Machine-learning estimates, not calculations

formula  symmetry  case  functional  remark  result
alpha-Al2O3  R-3c  Si_O-Sn_Al complex  ML-HSE06  -  binding energy (positive if they attract) (Fermi level at the valence band's top) -2.73 eV
4H-SiC  P63mc  Pt_C-V_Si pair  ML-estimated HSE06  shallow levels aren't counted  transition level below conduction band (+3/+2) 2.88 eV
monoclinic HfO2  -  La on Hf's site next to interstitial Na  ML-estimated HSE06  -  binding energy, neutral complex from neutral partners 5.14 eV